rhombohedral SrZrN2(10-14)/cubic Rb2Se(110) interface by ML-r2SCAN+rVV10 with HSE06 band edges -> valence band step from Rb2Se to SrZrN2 1.15 eV
NaDySe2 [R-3m], europium at the dysprosium position by ML-DD-RSH-CAM (remark: further charges may be stable; 4f levels left out) -> (+/0) level relative to the valence band maximum 0.08 eV
Li2ThS3 [C2/m] by ML-r2SCAN meta-GGA -> incompressibility 40.9 GPa
Al0.5Ga0.5P/GaAs interface, pseudomorphic on GaAs0.9375P0.0625(001) by ML-HSE06 + spin-orbit coupling (remark: this method failed a lab check) -> valence band step from GaAs to Al0.5Ga0.5P -0.63 eV
a-B0.54Al0.46O0.475N0.683 by ML-r2SCAN+rVV10 (remark: a learned potential made the glass) -> formation energy -1.77 eV per atom
a-Al0.57Si0.43O1.247N0.312 by ML-r2SCAN+rVV10 (remark: a learned potential made the glass) -> modulus of elasticity in tension 141 GPa
LiP2 [P2_1/c] by ML-r2SCAN meta-GGA -> static ε_r 10.5
L21 Ni2VAl(110) surface by ML-r2SCAN meta-GGA -> meta-GGA (r2SCAN) adsorption energy for *S -2.95 eV
YAlS3 [P42/n], (111) surface by ML-r2SCAN meta-GGA -> ionisation energy 6.27 eV
graphite–SnO monolayer interface by ML-r2SCAN+rVV10 with HSE06 band edges (remark: this method failed a lab check) -> barrier height Φ_Bn 2.38 eV
trigonal Ge2As2Te5(0001)/cubic SnF3(111) interface by ML-r2SCAN+rVV10 with HSE06 band edges -> valence band step from SnF3 to Ge2As2Te5 2.31 eV
Ag2MgSiTe4 [I-42m], silver vacancy by ML-r2SCAN+rVV10 with HSE06 band edges (remark: further charges may be stable) -> (0/-) level relative to the valence band maximum 0.06 eV